Ti$_3$V$_{27}$GeIr$_3$ in C2/m, monoclinic, (2 0 1) surface / ML-RPBE / O adsorption energy (RPBE) -2.65 eV
amorphous silicon aluminum germanium oxide (Al/(Si+Al+Ge) = 0.46, Ge/(Si+Al+Ge) = 0.06) / ML-r2SCAN+rVV10 (remark: a learned potential made the glass) / Young's modulus 88 GPa
Ag$_2$Zr(SeO$_3$)$_2$F$_2$ in Cmce, orthorhombic, (1 3 1) surface, from the bulk band edges / ML-hybrid DFT (HSE06) / ionization potential (IP) 6.83 eV
GeSiB$_2$P$_4$O$_{13}$ in P1, triclinic, (0 1 1) surface / ML-DFT (r2SCAN) / surface energy γ 0.39 J/m2
SrZr$_2$O$_5$ in Cmcm, orthorhombic / ML-hybrid DFT (HSE06) / optical permittivity ε$_{opt}$ 3.57
SrInGaSe2S2 in C2/c, at 300 K / ML-r2SCAN+rVV10 / lattice thermal conductivity κ$_{pure}$ of isotopically pure material 1.46 W/mK
CeCrBr$_6$ in C2, monoclinic / ML-r2SCAN+U+rVV10 / conduction-band effective mass 12.2 m0
interface of In$_{0.25}$Al$_{0.625}$Ga$_{0.125}$As$_{0.0625}$Sb$_{0.9375}$ with GaAsP (56.25% P) grown on AlSb(110) / ML-HSE06 with spin–orbit coupling (remark: this method failed a lab check) / conduction-band edge of GaAs$_{0.4375}$P$_{0.5625}$ above that of In$_{0.25}$Al$_{0.625}$Ga$_{0.125}$As$_{0.0625}$Sb$_{0.9375}$ -1.21 eV
CdAs2 in I4122, O on As's site / ML-hybrid DFT (HSE06) (remark: further charges may be stable) / charge-state transition level (1+/0) referenced to the VBM 0.92 eV
Sc$_7$In$_{24}$SbS$_{48}$ in R3, rhombohedral / ML-hybrid DFT (HSE06) / optical permittivity ε$_{opt}$ 7.15
Fd-3m PrMg2(111) on P-3m1 Ag2BaS2(0001) / ML-r2SCAN+rVV10 (remark: this method failed a lab check) / work of separation per unit area 1.95 J/m2
amorphous Si59B17Ti14Pt10 oxynitride with 29% N / ML-DFT (r2SCAN) (remark: a learned potential made the glass) / DC dielectric constant 7.14
Ru$_2$Si(100) [Pnma]/cadmium metaarsenate (10$\bar{1}$2) [P$\bar{3}$1m] stack / ML-r2SCAN+rVV10 with HSE06 band edges (remark: this method failed a lab check) / electron injection barrier 0.53 eV
Ba$_3$Cd$_{15}$Ge$_2$Se$_{14}$S$_3$ in Cc, monoclinic / ML-r2SCAN and r2SCAN+rVV10 / low-frequency dielectric constant 14.3
a-HfLaON (31.5 at.% Hf, 4.3 at.% La, 54 at.% O and 10.3 at.% N) / ML-r2SCAN+rVV10 (remark: a learned potential made the glass) / volumetric mass density 9.23 g cm⁻³
zinc ferrite in Fd$\bar{3}$m, cubic / ML-DFT (r2SCAN) / low-frequency dielectric constant 17.2